Output of a DFT surrogate for materials that may not exist

* amorphous Si67Bi21Al12 oxide: ML-r2SCAN+rVV10 (remark: a learned potential made the glass) E-modulus 60 GPa
* amorphous As30Sb24Ge11Te35: ML-r2SCAN+rVV10 (remark: a learned potential made the glass) E-modulus 25.3 GPa
* a-Si₂₄Te₁₁Se₄₅S₂₀ (at.%): ML-r2SCAN+rVV10 (remark: a learned potential made the glass) E-modulus 12.2 GPa
* amorphous Zn₄₆Mo₃₉Ni₁₅ alloy (at.%): ML-DFT-r2SCAN (remark: a learned potential made the glass; the modulus is about 15% above a fully relaxed glass's) E-modulus 125 GPa
* amorphous Al43P34Sb16Ge7 oxide: ML-r2SCAN+rVV10 (remark: a learned potential made the glass) E-modulus 75 GPa
* a-Ge₈As₂₀S₇₂ (at.%): ML-r2SCAN+rVV10 (remark: a learned potential made the glass) E-modulus 12.3 GPa
* a-La₀.₇₂Zr₀.₂₈O₀.₃₉N₀.₈₃: ML-r2SCAN+rVV10 (remark: a learned potential made the glass) E-modulus 78 GPa
* a-Si₀.₇₁Ca₀.₂₉O₁.₀₆N₀.₄₃: ML-r2SCAN+rVV10 (remark: a learned potential made the glass) E-modulus 99 GPa
* a-In₁₀Te₉₀: ML-r2SCAN+rVV10 (remark: a learned potential made the glass) E-modulus 20.4 GPa
* a-Ni₁₆Ge₁₄As₃S₆₇ (at.%): ML-r2SCAN+rVV10 (remark: a learned potential made the glass) E-modulus 19.4 GPa
* amorphous W45Bi41Hf14 oxide: ML-r2SCAN+rVV10 (remark: a learned potential made the glass) E-modulus 45.8 GPa
* amorphous B74Al26 oxide: ML-r2SCAN+rVV10 (remark: a learned potential made the glass) E-modulus 46.1 GPa
* a-SiO₂–Y₂O₃–ZrO₂ (74.9 mol% SiO₂, 11.7 mol% Y₂O₃, 13.4 mol% ZrO₂): ML-r2SCAN+rVV10 (remark: a learned potential made the glass) E-modulus 79 GPa
* a-Bi₂O₃-Y₂O₃ (molar ratio 60:40): ML-r2SCAN+rVV10 (remark: a learned potential made the glass) E-modulus 57 GPa
* amorphous Zn49Ge43As8 oxide: ML-r2SCAN+rVV10 (remark: a learned potential made the glass) E-modulus 75 GPa
* amorphous Si69La26Al5 oxynitride with 59% N: ML-r2SCAN+rVV10 (remark: a learned potential made the glass) E-modulus 130 GPa
* a-P₂O₅–Y₂O₃ (91 mol% P₂O₅, 9 mol% Y₂O₃): ML-r2SCAN+rVV10 (remark: a learned potential made the glass) E-modulus 56 GPa
* a-Sb₉₄P₆ (at.%): ML-r2SCAN+rVV10 (remark: a learned potential made the glass) E-modulus 30.6 GPa
* amorphous Al62Ba38 oxynitride with 17% N: ML-r2SCAN+rVV10 (remark: a learned potential made the glass) E-modulus 78 GPa
* a-In₂O₃-ZnO-SnO₂ (molar ratio 57.5:36.2:6.3): ML-r2SCAN+rVV10 (remark: a learned potential made the glass) E-modulus 107 GPa
* amorphous Zr₆₆Al₂₀B₁₄ alloy (at.%): ML-DFT-r2SCAN (remark: a learned potential made the glass; the modulus is about 15% above a fully relaxed glass's) E-modulus 98 GPa
* a-SiO₂–MgO–La₂O₃ (59.3 mol% SiO₂, 34.9 mol% MgO, 5.8 mol% La₂O₃): ML-r2SCAN+rVV10 (remark: a learned potential made the glass) E-modulus 85 GPa
* a-Hf₁₀Ge₃₈S₅₂ (at.%): ML-r2SCAN+rVV10 (remark: a learned potential made the glass) E-modulus 36.8 GPa
* a-Ta₂O₅–La₂O₃–B₂O₃ (69 mol% Ta₂O₅, 25 mol% La₂O₃, 6 mol% B₂O₃): ML-r2SCAN+rVV10 (remark: a learned potential made the glass) E-modulus 84 GPa
* a-Ge₁₆As₄₅Se₃₉ (at.%): ML-r2SCAN+rVV10 (remark: a learned potential made the glass) E-modulus 20.8 GPa
* a-HfO₂–Al₂O₃–La₂O₃ (65.8 mol% HfO₂, 26.8 mol% Al₂O₃, 7.4 mol% La₂O₃): ML-r2SCAN+rVV10 (remark: a learned potential made the glass) E-modulus 138 GPa
* a-Sb₆₂Te₁₈S₂₀ (at.%): ML-r2SCAN+rVV10 (remark: a learned potential made the glass) E-modulus 25.5 GPa
* a-HfO₀.₅₈N₀.₉₅: ML-r2SCAN+rVV10 (remark: a learned potential made the glass) E-modulus 168 GPa
* a-B₂O₃–SiO₂–ZrO₂ (37.9 mol% B₂O₃, 33.1 mol% SiO₂, 29 mol% ZrO₂): ML-r2SCAN+rVV10 (remark: a learned potential made the glass) E-modulus 52.0 GPa
* amorphous Zn40Ge37Sn23 oxide: ML-r2SCAN+rVV10 (remark: a learned potential made the glass) E-modulus 91 GPa
* amorphous Si77Al12La11 oxynitride with 11% N: ML-r2SCAN+rVV10 (remark: a learned potential made the glass) E-modulus 85 GPa
* amorphous Hf69Ga31 oxide: ML-r2SCAN+rVV10 (remark: a learned potential made the glass) E-modulus 139 GPa